Machine-learning estimates, not calculations

{"compound": "Ti2O (10-10)/Yb (100) interface", "method": "ML-predicted r²SCAN+rVV10", "work of separation [J/m²]": 2.31}
{"compound": "P6/mmm LaGa2(0001) on C2/m NbTe2(20-1)", "method": "ML-predicted r²SCAN+rVV10", "work of separation [J/m²]": 1.91}